# A fitted model's guesses for known or invented materials (not calculations)

At the ML-r2SCAN meta-GGA level, K₂GeTe₃O₁₂ in No. 2 (T/K = 300) shows a frequency below which heat is carried (90%) of 321 cm-1.

According to ML-r2SCAN meta-GGA, thorium dioxide (ThO₂) in No. 137 (T/K = 300) has a frequency below which heat is carried (90%) of 365 cm-1.

According to ML-r2SCAN+rVV10, HgIn₄As₄Se in No. 160 (T/K = 300) has a frequency below which heat is carried (90%) of 99 cm-1.

According to ML-r2SCAN+U, NdMn₃V₄O₁₂ in No. 204 (T/K = 300) has a frequency below which heat is carried (90%) of 258 cm-1.

At the ML-r2SCAN meta-GGA level, RbLiSiF6 in P312 (at 300 K) shows a frequency below which heat is carried (90%) of 279 cm-1.

According to ML-r2SCAN+U, PbMnGeO₅ in No. 55 (T/K = 300) has a frequency below which heat is carried (90%) of 335 cm-1.

According to ML-r2SCAN+U+rVV10, VPtCl in No. 59 (T/K = 300) has a frequency below which heat is carried (90%) of 144 cm-1.

At the ML-r2SCAN+rVV10 level, NaCa₄SiS₄ in No. 50 (T/K = 300) shows a frequency below which heat is carried (90%) of 175 cm-1.